Cm InGa3N4(010) [wurtzite (11-20)] on Cmc21 Ge2ON2(110) was studied in ML-r2SCAN+rVV10 with HSE06 band edges, where its VBO (InGa₃N₄ − Ge₂ON₂) equals 1.54 eV. Ba₂Bi₂O₅(100)/CsO(011) was studied in ML-r2SCAN+rVV10 with HSE06 band edges, where its VBO (Ba₂Bi₂O₅ − CsO) equals -1.55 eV. Bi₄Si₃O₁₂(110)/TeO₂(110), lattice match 2 was studied in ML-r2SCAN+rVV10 with HSE06 band edges, where its VBO (Bi₄Si₃O₁₂ − TeO₂) equals -0.57 eV. Within ML-r2SCAN+rVV10 with HSE06 band edges, Al₅C₃N(0001)/SnSe₂(0001) is found to have a VBO (Al₅C₃N − SnSe₂) of 0.57 eV.